{"formula": "CaZnSb₂", "sg": "P3", "xc": "ML-r²SCAN", "G [GPa]": 22.6}
{"formula": "BN(110) (zinc blende structure)/Mo(110) interface", "xc": "ML-r2SCAN+rVV10 with HSE06 band edges", "barrier height ΦBn [eV]": 3.23}
{"formula": "MgAu7Sb2P2", "sg": "I4/mmm", "xc": "ML-r²SCAN", "G [GPa]": 25.3}
{"formula": "Hf₂GeB₂", "sg": "P6₃/mmc", "xc": "ML-r²SCAN", "predicted bandgap energy [eV]": 0.00}
{"formula": "Lu3Zr3V3C3N4", "sg": "P1", "case": "(001) surface", "xc": "ML-r²SCAN", "WF [eV]": 2.76}
{"formula": "Bi₄MgSe₄", "sg": "P3̄m1", "xc": "ML-r2SCAN+D4", "bulk modulus K [GPa]": 33.7}
{"formula": "PtAl₃", "sg": "I4/mmm", "xc": "ML-PBEsol", "electrical resistivity at 300 K [micro-ohm cm]": 14.2}
{"formula": "W₃Pt in contact with amorphous SiO₂", "xc": "ML-r²SCAN", "remark": "a learned potential made the glass; this method failed a lab check", "effective work function [eV]": 4.39}